Estimated by a model fitted to DFT

magnesia (space group Fm3̄m), rhenium–hydrogen defect pair (Re_{Mg}–Hᵢ) / surrogate DFT-HSE06 / binding energy (positive if they attract) (Fermi level at mid-gap) -0.2 eV
zinc-blende gallium(III) arsenide, beryllium–hydrogen defect pair (Be_{Ga}–Hᵢ) / estimated DFT-HSE06 / binding energy (positive if they attract) (Be_Ga(-1) + H_i(-1) → Be_Ga–H_i(-2)) -0.12 eV
monoclinic hafnia (space group P2₁/c), sodium–selenium defect pair (Na_{Hf}–Se_{O}) / ML-predicted DFT-HSE06 / binding energy (positive if they attract) (Na_Hf(-1) + Se_O(+2) → Na_Hf–Se_O(+1)) 3.89 eV
wurtzite aluminum nitride, boron–tin defect pair (B_{Al}–Sn_{Al}) / ML-predicted DFT-HSE06 / binding energy (positive if they attract) (between neutral defects) 0.48 eV
molybdenite (molybdenum disulphide) (space group P6₃/mmc), hafnium–selenium defect pair (Hf_{Mo}–Se_{S}) / estimated DFT-HSE06 / binding energy (positive if they attract) (Hf_Mo(-2) + Se_S(0) → Hf_Mo–Se_S(-2)) -0.01 eV
IGZO (space group P2/m), pair made of an yttrium-for-indium substitution and vanadium at an interstitial site, an ordered alloy / surrogate DFT-HSE06 / binding energy (positive if they attract) (Y_In(0) + vanadium_i(+1) → Y_In–vanadium_i(+1)) 0.24 eV
rutile germania (space group P4₂/mnm), antimony–copper defect pair (Sb_{Ge}–Cuᵢ) / ML-estimated DFT-HSE06 / binding energy (positive if they attract) (Fermi level at the conduction band's bottom) 0.32 eV
carbon (space group Fd3̄m), arsenic–lithium defect pair (As_{C}–Liᵢ) / ML-predicted DFT-HSE06 / binding energy (positive if they attract) (Fermi level at the valence band's top) -1 eV
HfSiO4 (space group I41/amd), Ga on Si's site next to Sc on Si's site / ML-DFT-HSE06 / binding energy (positive if they attract) (between neutral defects) 0.4 eV
4H-silicon carbide, nitrogen–sulfur defect pair (N_{Si}–S_{C}) / ML-DFT-HSE06 / binding energy (positive if they attract) (N_Si(-1) + S_C(0) → N_Si–S_C(-1)) 2.74 eV
diamond cubic silicon, cobalt–nickel defect pair (Coᵢ–Niᵢ) / ML-estimated DFT-HSE06 / binding energy (positive if they attract) (Fermi level at the valence band's top) 0.11 eV
C-type yttria, tin–iron defect pair (Sn_{Y}–Feᵢ) / ML-DFT-HSE06 / binding energy (positive if they attract) (Sn_Y(-1) + Fe_i(+1) → Sn_Y–Fe_i(0)) 0.94 eV